{"compound": "orthorhombic lanthanum chromite", "system": "for T = 300 K", "method": "ML-DFT (r2SCAN)", "heat capacity weighted anharmonic linewidth percent of frequency": 1.89}